What's the ML-estimated total thermal conductivity of ZnBr? It's 1.7 W/m·K.

What's the ML-estimated total thermal conductivity of KSrCS$_3$F? It's 0.58 W/m·K.

What's the ML-estimated total thermal conductivity of Zr$_{0.84}$Y$_{0.16}$O$_{1.926}$? It's 2.3 W/m·K.

What's the ML-estimated total thermal conductivity of GaRbSi2S6? It's 1.1 W/m·K.